formula & space group & case & theory & remark & result \\
\hline
Ag$_2$BiGeO$_5$(2$\bar{1}$$\bar{1}$2) & P$\bar{3}$ & - & ML-r2SCAN+rVV10 & - & surface energy 0.72 J/m2 \\
Nb in Ni at 450 K & - & - & ML-r2SCAN & - & free energy of segregation to grain boundaries -0.62 eV \\
Co & P63/mmc & dilute V solute & ML-r2SCAN & - & heat of solution from its element -0.38 eV \\
copper cadmium tin sulfide & I$\bar{4}$2m & In on the Cu site (In$_{Cu}$) & ML-HSE06 & further charges may be stable & transition level above valence band (+1/0) 1.00 eV \\
CaRhRu2Si2 & P4mm & - & ML-r2SCAN & - & energy of formation -0.74 eV/atom \\
Ga$_{0.6875}$In$_{0.3125}$P/Mg$_{0.8125}$Zn$_{0.1875}$Se heterojunction grown on GaAs(110) & - & - & ML-HSE06 with spin–orbit coupling & this method failed a lab check & hole barrier from the first layer into the second 1.12 eV \\
amorphous 52.2ZrO$_2$·14.3Nb$_2$O$_5$·23.6TiO$_2$·9.9Ta$_2$O$_5$ & - & - & ML-r2SCAN & a learned potential made the glass & static dielectric constant 23.4 \\
Ag4Sn & P21/m & - & ML-r2SCAN+rVV10 & - & shear modulus 24.6 GPa \\
β-Al$_{0.5}$In$_{0.25}$Ga$_{1.25}$O$_3$/β-AlGa$_{0.5}$In$_{0.5}$O$_3$ heterojunction grown on β-Al$_{0.75}$In$_{0.25}$GaO$_3$(010) & - & - & an ML model of a dielectric-dependent hybrid with spin–orbit coupling & this method failed a lab check & electron barrier from the first layer into the second -0.20 eV \\
a-Zr$_{31}$Si$_{33}$S$_{36}$ & - & - & ML-r2SCAN+rVV10 & a learned potential made the glass & density 4.37 g/cm³ \\
Cu3Bi & P63/mmc & - & ML-PBEsol & - & bulk modulus 102 GPa \\
palladium & P6$_3$/mmc & dilute Zn solute & ML-r2SCAN & - & heat of solution from its element -1.44 eV \\
single-layer ZrS$_2$ supported on TiSe$_2$ & - & - & ML-r2SCAN+rVV10 with HSE06 band edges & this method failed a lab check & electron barrier 0.48 eV \\
β-Ga$_2$O$_3$(100)/Ti$_3$AlC$_2$ interface & - & - & ML-r2SCAN with HSE06 band edges & this method failed a lab check & electron barrier 0.02 eV \\
Rh in the Pd matrix (T = 700 K) & - & - & ML-r2SCAN & - & free energy of segregation to grain boundaries -0.11 eV \\
amorphous Co65Si35 oxynitride with 50% N & - & - & ML-r2SCAN with HSE06's shift & a learned potential made the glass; this method failed a lab check & estimated Tauc gap 3.29 eV \\